At the ML-r2SCAN with hybrid band edges level, amorphous Al0.8Si0.2O1.16N0.29 on GaN (remark: a learned potential made the glass; this method failed a lab check) shows an electron barrier of 2.58 eV. At the ML-r2SCAN with hybrid band edges level, the SiGe3/a-Be2Al2O5 interface (remark: a learned potential made the glass; this method failed a lab check) shows an electron barrier of 3.02 eV. According to ML-r2SCAN with hybrid band edges, amorphous Zn0.6Y0.4O0.73N0.31 on GaN (remark: a learned potential made the glass; this method failed a lab check) has an electron barrier of -0.07 eV. At the ML-r2SCAN with hybrid band edges level, the silicon/a-Sr0.9Si0.1O1.1 interface (remark: a learned potential made the glass; this method failed a lab check) shows an electron barrier of 1.07 eV.